Mn on Cu's site in CuRhO2 in R-3m was studied in ML-HSE06 (remark: further charges may be stable), where its transition level ε(+1/0) measured from the VBM equals 1.43 eV.